Estimates, from a fitted model

# ML-estimated longitudinal sound velocity [km/s]; ML-estimated coefficient of linear thermal expansion [10⁻⁶/K]; ML-estimated rigidity modulus [GPa]; ML-estimated characteristic Debye temperature [K]
LuNi0.97Co0.03Sb: 4.5 11.3 62 316
Nb3O: 6.3 7.4 93 397
ordered Si0.75Sn0.25Te: 3.1 12.8 15.5 194
W0.75Mo0.25: 5.4 4.9 153 391
V0.4Cr0.6: 6.7 8.4 83 517
CoEuP2: 5.0 13.0 56 342
C6Ti23: 7.4 7.5 77 503
CaNi2As1.9P0.1: 4.9 17.4 43.9 323